# Properties predicted by machine learning (not simulated directly)

Formula & Space group & Method & Remark & Result \\
\hline
CdSTe (62.5% Te)/Zn₀.₃₁₂₅Mg₀.₆₈₇₅Se₀.₁₈₇₅Te₀.₈₁₂₅ interface grown on InP(001) & - & ML-HSE06 with spin–orbit coupling & this method failed a lab check & hole barrier from the first layer into the second 0.25 eV \\
Mn11Sb8 & Pnma & ML-r²SCAN & - & bulk modulus 51.6 GPa \\
YB₄(100) grown on Ni₃B(010) & - & ML-r2SCAN+rVV10 & this method failed a lab check & work of separation 4.06 J/m² \\
Ga₂CuO₄ & I4̄2d, #122 & ML-r2SCAN, quasi-harmonic to first order & - & mean linear thermal expansion at 300 K by r2SCAN 3.7 10⁻⁶/K \\